1. Li2GdNbAu2O8 (P-1): ML-r²SCAN+SOC valence spin splitting coefficient α 0.0000 eV Å